Machine-learning estimates for materials that may not exist:

Calculations on P–Sn–Na–O glass (14.2 at.% P, 14.6 at.% Sn, 4.3 at.% Na and 66.9 at.% O) with ML-r2SCAN with HSE06's shift (remark: a learned potential made the glass; this method failed a lab check) yield a refractive index at 633 nm of 1.734.
With ML-r2SCAN+U, we obtain for SrFeTiTa3O12 (#161) a frequency of the highest longitudinal optical (LO) mode at the Γ point of 898 1/cm.
With ML-r2SCAN+rVV10, we obtain for HgGa2YRbS4 (#170) (at 300 K) a percent of heat-carrying phonon scattering due to four-phonon processes of 17.6.
Calculations on a substitutional Hf impurity at the Y site (HfY) in Mo3Y2O12 (#32) (in the growth that favours it most) with ML-r2SCAN with HSE06 band edges (remark: further charges may be stable) yield a defect formation energy of the 0 charge state for EF at the valence band edge of 1.33 eV.